Estimated by a model fitted to DFT

HfO2 in Pca21, Ru migration by the interstitial mechanism, polar orthorhombic, charge +4; ML-predicted r2SCAN; migration barrier: 3.08 eV